ML-r2SCAN+rVV10 predicts that InSe(0001) [P63/mmc] with a hexagonal MoSe2(0001) overlayer has a shortest nearest-neighbour distance across the interface of 3.6 Å.

ML-r2SCAN+rVV10 gives Fd-3m LaNi2(110) on Fd-3m ZnGa2O4(111) a shortest nearest-neighbour distance across the interface of 2.1 Å.